Estimated by a model fitted to DFT

R-3m NaYS2(10-11) on P-3m1 Nd2O3(01-11); ML-r²SCAN+rVV10; work of separation: 1.08 J/m^2